Within ML-r2SCAN, tetragonal Ca6Dy2ErZn3 (P4mm) is found to have a single-crystal elastic constant C33 of 48 GPa.
CaY5As3Pd2Au2 (Fddd) was studied in ML-r2SCAN, where its interband imaginary permittivity ε″ at 1.5 eV equals 11.5.
BeFeTe2O6 (R3c) was studied in ML-r2SCAN, where its reflectance in the transparent region below the gap equals 0.130.
Within ML-HSE06, orthorhombic calcium peroxide (Pnnm) is found to have a reflectance in the transparent region below the gap of 0.0658.